Approximate values: calculated results with some random noise added.

The value we adopt for the approximate HSE06 hybrid DFT metastable E_CBM - E(+/0) of N at the O position in ZnO is about 2.60 eV.
Approximate HSE06+SOC puts the CBO (Al0.5625Ga0.4375Sb relative to In0.9375Al0.0625P0.6875Sb0.3125) for In0.9375Al0.0625P0.6875Sb0.3125/Al0.5625Ga0.4375Sb on InP0.5Sb0.5(110) at 1.13 eV.
The approximate r2SCAN+rVV10 with HSE06 band edges result for the VBO (MgGeN2 relative to Cu2ZnSnS4) of MgGeN2 (010) [Pna21]/Cu2ZnSnS4 (100) [I-4] is about -1.39 eV.
Using approximate r2SCAN+rVV10 with HSE06 band edges, we find that the VBO (SnS relative to Mo0.25W0.75S2) for Mo0.25W0.75S2 on SnS (remark: this method failed a lab check: barrier for holes) is about 0.7 eV.
According to approximate HSE06 hybrid DFT, the highest transition-state energy among solute hops for Sc migration by the vacancy mechanism in La2O3 (P-3m1, hexagonal, on La's site, paired with a vacancy of La, charge -3) equals 1.62 eV.
As for F at the O position paired with N at the O position in zircon (ZrSiO4) (remark: the host may rearrange around F_O–N_O(-2)), the E(0/2-) - E_VBM with approximate HSE06 hybrid DFT comes out at 6.4 eV.
If approximate r2SCAN meta-GGA is used for a (11-24) grain boundary in Ru with S in hole 1, the resulting E_seg per defect is about -2.17 eV.
Within the approximate r2SCAN+rVV10 approximation, the interface separation energy for a film of TiO2 (101) [I41/amd] on ZnF2 (100) [P42/mnm] takes the value about 0.29 J/m^2.
The solute energy within In0.5Al0.5P referenced to that within In0.5Ga0.5P for Mn in place of Al, Ga or In at the interface of In0.5Al0.5P on In0.5Ga0.5P(001) (1.55×10¹⁴ per cm²), according to approximate HSE06 hybrid DFT, is about 0.0 eV.
Evaluating the E(+/0) - E_VBM for As at the Si position paired with a vacancy on the O sublattice in alpha-quartz SiO2 (remark: the host may rearrange around As_Si–v_O(+1)) with approximate PBE0 gives 5.77 eV.
Within approximate r2SCAN meta-GGA, the ΔE relative to the closest pair (lowest found, q = 0, d = 4.31 Å) for N at the O position paired with Zr at the In position in bixbyite In2O3 comes to about -0.08 eV.
The bulk-to-interface segregation energy ΔE_seg (GaAs bulk reference) obtained with approximate r2SCAN meta-GGA for O in an interfacial interstitial site of the GaAs/Ge(001) heterostructure (1.55×10¹⁴ per cm²) (remark: a nearly equal site gives another shift) is -0.65 eV.
With the approximate r2SCAN+rVV10 with HSE06 band edges functional, the CBO (SrFI relative to MgI2) for the SrFI/MgI2 vdW heterojunction works out to about 1.0 eV.
Our approximate r2SCAN with HSE06 band edges estimate of the Ec − EF at the interface for NiAl on Ga2AsSb (110) (remark: this method failed a lab check: a barrier's change between two contacts on one III–V crystal; this method failed a lab check: a barrier's change between two nitrides or other such compounds on Si or Ge) is about 0.35 eV.
Approximate r2SCAN (Ansatz, unrelaxed, k points: 2, spin orbit: False) puts the segregation energy relative to the bulk for Sb for Si in the film (site 1, with 1 Ti and 3 Si as neighbours) at a contact of amorphous Ti0.50Si0.50 on Si, sample 10 at -0.81 eV.
We report the approximate r2SCAN meta-GGA E_seg per defect for a Σ17(410) copper grain boundary with sulfur replacing the host atoms at the roomy site and the tight site as -1.09 eV.
